Calculated results with some random noise added

With approximate r2SCAN, we obtain for Ti interstitial in charge state +4 in wurtzite ZnO (remark: In r2SCAN a form with the displaced host atom further from the guest, or the host further rearranged, lies up to 0.5 eV below the lowest compact form) a hopping barrier for long-range diffusion (within the (0 0 1) plane) of 1.76 eV.
With approximate HSE06, we obtain for As atom at an interstitial site in charge state -1 in Si (diamond-cubic) a migration barrier (in all three dimensions) of 0.79 eV.
Calculations on Ni_i [0] in BeO (wurtzite) with approximate r2SCAN yield a kinetic barrier to long-range diffusion (within the (0 0 1) plane) of 0.61 eV.
Calculations on mobile interstitial Zn, q = +2 in rutile GeO2 with approximate r2SCAN yield a migration barrier (along [0 0 1]) of 0.12 eV.